Estimates, from a fitted model

For ErFe4As12, the room-temperature ML-estimated volume per atom V₀ is 16.8 Å³ per atom.
The room-temperature ML-estimated volume per atom in PBaI7 is 41 Å³ per atom.
Nb3RhS6 — ML-estimated volume per atom: 18.22 Å³
It is known that AgNd2N5O2 has an ML-estimated volume per atom of 13.59 Å^3.